Estimates, from a fitted model

Columns: ML-estimated elastic constant C11 [gigapascals]; ML-estimated thermal conductivity k [W/(m K)]; ML-estimated formation enthalpy [eV/atom]
Mg(NO3)2, 53, 3.21, -0.97
gadolinium lanthanum oxide GdLaO3, 229, 2.12, -3.78
P3Ga, 156, 5.8, -0.24
indium gallium antimonide In2GaSb3, 76, 6.0, -0.16
CoCu intermetallic, 208, 106, 0.07
Dy(AlOs)2, 234, 19.8, -0.51
platinum antimonide Pt0.92Sb0.08 (#225), 314, 21.8, -0.03
Ce0.96Ca0.04 intermetallic, 26.8, 8.5, -0.06
Ca0.6Mg0.4F2, 140, 5.00, -4.10
palladium lead oxide PdPbO3, 170, 5.6, -0.79
cadmium germanide Cd2Ge, 90, 12.1, 0.01
iridium ruthenium carbide IrRu4C12, 333, 28.3, 0.33
zirconium titanium carbide Zr0.95Ti0.05C0.94, 458, 28.6, -1.06
calcium lead copper oxide Ca3PbCuO6, 172, 1.88, -2.24
Mo0.97W0.03 intermetallic, 468, 149, -0.02
Tb6MnCrGe6O25, 211, 2.94, -2.79
CoZn intermetallic (#221), 186, 46.3, -0.10
cesium ytterbium sulfide Cs5YbS4, 34.1, 0.76, -1.60
NbC0.8236P0.1453, 463, 20.2, -0.73
GaSi6Sn6 (P6/mmm), 105, 23.0, 0.05
KPbF3, 69, 1.10, -2.57
AgFe, 156, 52, 0.25
NaV intermetallic, 51, 22.7, 0.24
TbBe13 intermetallic, 302, 48.8, -0.18